# Predictions of a model fitted to DFT for real and hypothetical materials (not simulated directly)

Task: estimate the ML-r²SCAN with HSE06 band edges result for substitutional chlorine on the oxygen site in β-beryllium oxide (growth conditions giving the lowest defect formation energy) (remark: further charges may be stable).
Answer: defect formation energy at mid-gap 2.71 eV

Task: estimate the ML model of the study of a defect (r²SCAN, against HSE06's band edges) result for antisite titanium on the oxygen sublattice in magnesium orthotitanate in Pnma (remark: further charges may be stable).
Answer: ΔE$_f$ of the defect at midgap under optimal growth conditions for its formation 2.96 eV